ML-HSE06 gives RbCoBr3 (space group P63/mmc) a predicted E_gap of 3.65 eV.
ML-r2SCAN+rVV10 predicts that monolayer arsenene on NiAl(110) has an energy per unit area to separate the interface into unrelaxed slabs of 1.11 J m-2.
ML-r2SCAN on a learned potential's paths predicts that oxygen vacancy diffusion in NaAsO2NH (space group R-3) (ion charge: -2, path: the easiest) has an E_mig of 0.66 eV.
ML-r2SCAN+rVV10 with HSE06 band edges gives MoSSe monolayer (S side down) supported on As(01-12) (remark: this method failed a lab check) a Φ_Bn of 0.28 eV.